Machine-learning estimates, not calculations

{"formula": "film of Ta2N(0001) [P-31m] on Te2O5(100) [P21]", "xc": "estimated r²SCAN+rVV10", "remark": "this method failed a lab check: work of separation", "work of separation (WoS) [J m⁻²]": 5.1}
{"formula": "P6/mmm LaGa2(10-12) on P63/mmc NbSe2(0001)", "xc": "estimated r²SCAN+rVV10", "work of separation (WoS) [J m⁻²]": 1.6}
{"formula": "film of AuSn(10-11) [P63/mmc] on CdSe(10-10) [P63mc]", "xc": "estimated r²SCAN+rVV10", "remark": "this method failed a lab check: work of separation", "work of separation (WoS) [J m⁻²]": 0.8}
{"formula": "Fm-3m Rh(100) on Fdd2 PdF4(110)", "xc": "estimated r²SCAN+rVV10", "remark": "this method failed a lab check: work of separation", "work of separation (WoS) [J m⁻²]": 2.5}
{"formula": "film of TaB2(10-11) [P6/mmm] on ZrIr3(100) [Pm-3m]", "xc": "estimated r²SCAN+rVV10", "work of separation (WoS) [J m⁻²]": 5.2}
{"formula": "film of Pt(100) [Fm-3m] on YB6(111) [Pm-3m]", "xc": "estimated r²SCAN+rVV10", "work of separation (WoS) [J m⁻²]": 3.8}
{"formula": "film of TmAu(110) [Pm-3m] on Rb2SnCl6(110) [Fm-3m]", "xc": "estimated r²SCAN+rVV10", "remark": "this method failed a lab check: work of separation", "work of separation (WoS) [J m⁻²]": 1.6}
{"formula": "film of Sb2Te(0001) [P-3m1] on SrSn(010) [Cmcm]", "xc": "estimated r²SCAN+rVV10", "work of separation (WoS) [J m⁻²]": 0.8}